A fitted model's guesses for possibly hypothetical materials (not simulated directly)

Within ML-r2SCAN meta-GGA, Rh₄Y₃P₄ (No. 71) is found to have a universal anisotropy factor AU of 0.137.